Surrogate-model predictions

Compound	Theory	Remark	Interface separation energy [J/m²]
P4/mbm Hf3Ge2(100) on P4132 Ta3Al2C(100)	estimated r2SCAN+rVV10	-	4.9
I4/mmm In(101) on Cmcm Pd3Te2(021)	estimated r2SCAN+rVV10	-	1.8
Fm-3m Pd(111) on P63/mmc Pt2Si3(10-10)	estimated r2SCAN+rVV10	-	3.7
I4/mcm Ta2Ni(211) on R-3m RbHoSe2(10-14)	estimated r2SCAN+rVV10	this method failed a lab check: work of separation	1.6
tetragonal TiSb2(112)/trigonal IrGe4(0001)	estimated r2SCAN+rVV10	-	1.9
anti-ThCr2Si2-type Gd2BiO2(001)/tetragonal Y2BiO2(103)	estimated r2SCAN+rVV10	-	1.8
orthorhombic GeSe(001)/cubic CdSe(110)	estimated r2SCAN+rVV10	-	0.3
P63/mmc Nb4AlC3(0001) on F-43m ZnS(110)	estimated r2SCAN+rVV10	this method failed a lab check: work of separation	2.5
413 MAX phase AlTi4N3(0001)/rhombohedral MgTiO3(0001)	estimated r2SCAN+rVV10	this method failed a lab check: work of separation	3
cubic V3Sn(100)/tetragonal MoSi2(001)	estimated r2SCAN+rVV10	-	3.6
hexagonal SrPd5(0001)/rhombohedral B13C2(0001)	estimated r2SCAN+rVV10	-	4.2
trigonal Te(10-10)/monoclinic HfS3(001)	estimated r2SCAN+rVV10	-	0.3